Surrogate-model predictions

low quartz (silicon(IV) oxide), defect pair of I substituting for O and interstitial Cu | estimated HSE06 hybrid DFT (remark: shallow levels aren't counted) | transition level above valence band (+2/0): 4.27 eV
m-hafnium(IV) oxide, defect pair of N substituting for O and N substituting for O | estimated HSE06 hybrid DFT (remark: shallow levels aren't counted) | transition level above valence band (+6/+4): 0.49 eV
4H-carborundum (P63mc), defect pair of Ga substituting for C and interstitial Mn | ML-HSE06 hybrid DFT (remark: shallow levels aren't counted) | transition level above valence band (0/-1): 2.81 eV
monoclinic zirconium(IV) oxide (P21/c), defect pair of Ba substituting for Zr and interstitial vanadium | ML-HSE06 hybrid DFT (remark: shallow levels aren't counted) | transition level above valence band (0/-1): 3.62 eV
hafnium zirconate (Pc), defect pair of C substituting for Hf and Ca substituting for Zr, ordered alloy phase | ML-predicted HSE06 hybrid DFT (remark: shallow levels aren't counted) | transition level above valence band (-2/-4): 4.69 eV
θ-aluminum(III) oxide (C2/m), defect pair of Si substituting for Al and Si substituting for Al | surrogate HSE06 hybrid DFT (remark: shallow levels aren't counted) | transition level above valence band (+2/0): 5.46 eV
wurtzite AlN (P63mc), N on Al's site next to Zr on Al's site | estimated HSE06 hybrid DFT (remark: shallow levels aren't counted) | transition level above valence band (0/-1): 3.16 eV